Estimated by a model fitted to DFT

{"formula": "tetragonal MoO₂(100)/Nb₅Si₃(101)", "xc": "ML-predicted r2SCAN+rVV10", "work of separation [J/m²]": 2.59}
{"formula": "ZrRh₃(111)/SrAg₅(0001)", "xc": "ML-predicted r2SCAN+rVV10", "work of separation [J/m²]": 2.93}
{"formula": "Be(0001)/ZrO₂(001) (baddeleyite structure) interface", "xc": "ML-predicted r2SCAN+rVV10", "remark": "this method failed a lab check: a work of adhesion's change between two substrates", "work of separation [J/m²]": 1.56}
{"formula": "Ga(001)/Ru(0001)", "xc": "ML-predicted r2SCAN+rVV10", "work of separation [J/m²]": 3.55}
{"formula": "R-3m Ti5Al2C3(0001) on P63/mcm Ta5N6(0001)", "xc": "ML-predicted r2SCAN+rVV10", "work of separation [J/m²]": 2.66}
{"formula": "TaN(101̄1) [P6̄m2]/ZrSe₂(0001)", "xc": "ML-predicted r2SCAN+rVV10", "remark": "this method failed a lab check: work of separation", "work of separation [J/m²]": 1.8}
{"formula": "P21/m Nb2Se3(10-1) on I4/mmm Pt2Si(101)", "xc": "ML-predicted r2SCAN+rVV10", "work of separation [J/m²]": 1.01}
{"formula": "P4/mmm Sr2Nb5O9(001) on Cmcm YGe3(001)", "xc": "ML-predicted r2SCAN+rVV10", "work of separation [J/m²]": 1.26}
{"formula": "P213 PtAl(100) on Fm-3m ScSe(100)", "xc": "ML-predicted r2SCAN+rVV10", "work of separation [J/m²]": 1.64}
{"formula": "TiRe(110)/IrAs₃(110)", "xc": "ML-predicted r2SCAN+rVV10", "remark": "this method failed a lab check: work of separation", "work of separation [J/m²]": 3.5}
{"formula": "NiAs(101̄1)/NbB₂(101̄1)", "xc": "ML-predicted r2SCAN+rVV10", "work of separation [J/m²]": 2.52}
{"formula": "MgAu(100)/W₅Si₃(100)", "xc": "ML-predicted r2SCAN+rVV10", "work of separation [J/m²]": 2.4}